Surrogate-model predictions

estimated HSE predicts that a defect pair of a Te-for-O substitution and a Ca-for-Hf substitution in monoclinic hafnia (remark: shallow levels aren't counted) has a transition level above valence band (+2/0) of 1.86 eV.